formula & space group & system & functional & remark & result \\
\hline
Mg & No. 225 & dilute Ga solute & ML-r²SCAN & - & E$_{sol}$ relative to the pure solute element -0.29 eV \\
C15 YNi$_{2}$ (111) deposited on rhombohedral AlF$_{3}$ (0001) & - & - & ML-r2SCAN+rVV10 with HSE06 band edges & this method failed a lab check & n-type barrier height 2.48 eV \\